Crystal	Functional	Remark	Elastic modulus [GPa]
amorphous Si0.15C0.3N0.55:H (20 at.% H, mass density 2.621 g cm⁻³)	ML-r2SCAN+rVV10	a learned potential made the glass	212
amorphous Si67B12Li13Al8 oxide	ML-r2SCAN+rVV10	a learned potential made the glass	62
amorphous In37Zn32Sn22Ni9 oxide	ML-r2SCAN+rVV10	a learned potential made the glass	109
amorphous indium titanium yttrium gallium oxide (Ti/(In+Ti+Y+Ga) = 0.33, Y/(In+Ti+Y+Ga) = 0.25, Ga/(In+Ti+Y+Ga) = 0.08)	ML-r2SCAN+rVV10	a learned potential made the glass	114
amorphous Si76Al17B7 oxynitride with 8% N	ML-r2SCAN+rVV10	a learned potential made the glass	79
amorphous Fe–Co–Y–P (76 at.% Fe, 13 at.% Co, 3 at.% Y and 8 at.% P)	ML-r²SCAN	a learned potential made the glass; the modulus is about 15% above a fully relaxed glass's	139
amorphous tantalum silicon aluminum oxide (Si/(Ta+Si+Al) = 0.07, Al/(Ta+Si+Al) = 0.06)	ML-r2SCAN+rVV10	a learned potential made the glass	89
amorphous silicon aluminum boron oxide (Al/(Si+Al+B) = 0.21, B/(Si+Al+B) = 0.12)	ML-r2SCAN+rVV10	a learned potential made the glass	66
amorphous YWON (30.4 at.% Y, 7.6 at.% W, 49 at.% O and 13 at.% N)	ML-r2SCAN+rVV10	a learned potential made the glass	103
amorphous Co–Ba–P (86 at.% Co, 4 at.% Ba and 10 at.% P)	ML-r²SCAN	a learned potential made the glass; the modulus is about 15% above a fully relaxed glass's	126
amorphous Fe–W–B (82 at.% Fe, 9 at.% W and 9 at.% B)	ML-r²SCAN	a learned potential made the glass; the modulus is about 15% above a fully relaxed glass's	159
amorphous SiZrAlON (20.5 at.% Si, 11 at.% Zr, 7.9 at.% Al, 32.1 at.% O and 28.5 at.% N)	ML-r2SCAN+rVV10	a learned potential made the glass	152
amorphous Al34Si26Hf22La18 oxide	ML-r2SCAN+rVV10	a learned potential made the glass	103
amorphous Ta73Co22Nb5 oxide	ML-r2SCAN+rVV10	a learned potential made the glass	91
amorphous barium niobium oxide (Nb/(Ba+Nb) = 0.13)	ML-r2SCAN+rVV10	a learned potential made the glass	39.1
amorphous Si60Nb20Ba16Al4 oxide	ML-r2SCAN+rVV10	a learned potential made the glass	57
amorphous Au68Bi32 oxide	ML-r2SCAN+rVV10	a learned potential made the glass	45.9
amorphous titanium silicon tin oxide (Ti0.56Si0.26Sn0.18O2)	ML-r2SCAN+rVV10	a learned potential made the glass	97
amorphous Ni75Ge25 oxide	ML-r2SCAN+rVV10	a learned potential made the glass	96
amorphous Fe–Cr–Si–B (62 at.% Fe, 5 at.% Cr, 7 at.% Si and 26 at.% B)	ML-r²SCAN	a learned potential made the glass; the modulus is about 15% above a fully relaxed glass's	193
amorphous P69Co23Zr8 oxide	ML-r2SCAN+rVV10	a learned potential made the glass	61
amorphous Te–H (87 at.% Te and 13 at.% H, mass density 1.916 g cm⁻³)	ML-r2SCAN+rVV10	a learned potential made the glass	21.3
amorphous Sb–Te (3 at.% Sb and 97 at.% Te)	ML-r2SCAN+rVV10	a learned potential made the glass	19.2
amorphous Sn–Te–S (10 at.% Sn, 63 at.% Te and 27 at.% S)	ML-r2SCAN+rVV10	a learned potential made the glass	19.7